Estimated by a model fitted to DFT

When CoSi₂ (111) grown on Ag₂GeS₃ (010) is calculated with surrogate r2SCAN+rVV10 (remark: this method failed a lab check: work of separation), the work of separation is 1.61 J/m2.